Pd8YSr3 in R3m by ML-r2SCAN meta-GGA → free-carrier plasma frequency 3.2 eV
Al2Gd3 in P4_2/mnm by ML-r²SCAN, from the Fermi surface → average plasma frequency ωp 1.7 eV